Predictions of a model fitted to DFT for materials that may not exist (not first-principles results).

amorphous Al2O3 with a crystalline Ta3Pb overlayer / ML-r2SCAN (remark: a learned potential made the glass) / work of separation W_sep without relaxation 2.04 J/m2
amorphous ZrO2 with a FeNb overlayer, interfacial oxygen 2 nm⁻² / ML-r2SCAN (remark: a learned potential made the glass) / work of separation W_sep without relaxation 3.42 J/m2